{"formula": "orthorhombic Bi24Nb2O41", "sg": "P222", "case": "temperature: 300", "xc": "ML-r2SCAN+rVV10", "mean lattice thermal conductivity with one isotope of each element at 300 K by the Boltzmann equation in r2SCAN [W/(m K)]": 0.97}
{"formula": "SrSb4PdO12", "sg": "P21/c", "xc": "ML-r2SCAN+rVV10", "mean lattice thermal conductivity with one isotope of each element at 300 K by the Boltzmann equation in r2SCAN [W/(m K)]": 6.2}
{"formula": "orthorhombic GeSe (germanium monoselenide)", "sg": "Pnma", "case": "at 300 K", "xc": "ML-r2SCAN+rVV10", "isotopically pure lattice thermal conductivity [W/(m K)]": 4.6}
{"formula": "YVO4", "sg": "Pnc2", "case": "at 300 K", "xc": "ML-DFT (r2SCAN)", "isotopically pure lattice thermal conductivity [W/(m K)]": 4.7}